# Values estimated by a neural network for known or invented materials (not simulated directly)

[ML-r2SCAN meta-GGA] TiCuP (P6_3/mmc, hexagonal): transverse sound speed = 3.5 km/s
[ML-r2SCAN meta-GGA] Y2RhNb3 (R-3m, rhombohedral): transverse sound speed = 2.4 km/s
[ML-r2SCAN meta-GGA] DyCu4Al (P3m1, trigonal): transverse sound speed = 2.5 km/s
[ML-r2SCAN meta-GGA] SrRh2As2 (P4/nmm): transverse sound speed = 2.2 km/s
[ML-r2SCAN meta-GGA] Zr3Ti2Nb7V3Mo2Ir3 (I4mm, tetragonal): transverse sound speed = 2.7 km/s
[ML-r2SCAN meta-GGA] Ba7Sr5 (C2/m, monoclinic): transverse sound speed = 1.3 km/s
[ML-r2SCAN meta-GGA] InPd4Bi (C2/m, monoclinic): transverse sound speed = 1.5 km/s
[ML-r2SCAN+rVV10] ZnHf2Te4 (Fd-3m, cubic): transverse sound speed = 1.7 km/s
[ML-r2SCAN meta-GGA] LaRh6Ge3As (P-6m2, hexagonal): transverse sound speed = 2.8 km/s
[ML-r2SCAN meta-GGA] Pd3Ta3Ge2 (Pmm2, orthorhombic): transverse sound speed = 2.1 km/s
[ML-r2SCAN meta-GGA] U3Be6Al2Si2C3 (Pmma): transverse sound speed = 3.9 km/s
[ML-r2SCAN meta-GGA] Ag2PtF6 (Pc, monoclinic): transverse sound speed = 1.19 km/s
[ML-r2SCAN meta-GGA] ScRhIrGa2 (P4/nmm, tetragonal): transverse sound speed = 1.8 km/s
[ML-r2SCAN meta-GGA] zinc fluorozirconate (R-3, rhombohedral): transverse sound speed = 2.4 km/s
[ML-r2SCAN meta-GGA] PdPtCu2 (Cmmm, orthorhombic): transverse sound speed = 2.1 km/s
[ML-r2SCAN meta-GGA] V2MoAl (P4/mmm, tetragonal): transverse sound speed = 3.8 km/s